Surrogate-model predictions

crystal  system  method  remark  (+2/+1) level relative to the valence band maximum [eV]
cubic Y$_2$O$_3$  complex formed by indium on the yttrium site and boron on the yttrium site  ML-estimated HSE  shallow levels aren't counted  0.65